Output of a DFT surrogate

Q: What does ML-DFT (r2SCAN) give for a (110)-oriented Ni₅Sn₂ surface [C2/c]?
A: The work function is 4.55 eV.

Task: estimate the ML-DFT (r2SCAN) result for a (001)-oriented Ca₂AuZn₄Ga₃ surface [P-4m2].
Answer: work function 3.36 eV